# Surrogate-model predictions for possibly hypothetical materials (not first-principles results)

According to ML-DFT-r2SCAN, Na₆Pu₃Co₂Sn₃Se₁₆ (No. 10) has a plasma frequency of 0.8 eV. At the ML-r²SCAN+rVV10 level, Sr₄Rh₂CuZn (No. 187) shows a plasma frequency of 3.0 eV.